{"formula": "CoGa3/GaAs(001) interface", "xc": "ML-r2SCAN with HSE06 band edges", "remark": "this method failed a lab check", "Schottky barrier height for electrons [eV]": 0.62}
{"formula": "tetragonal MgF2(110)/monoclinic ScNbO4(010) interface", "xc": "ML-r2SCAN+rVV10 with HSE06 band edges", "VBM of MgF2 relative to ScNbO4 [eV]": -2.39}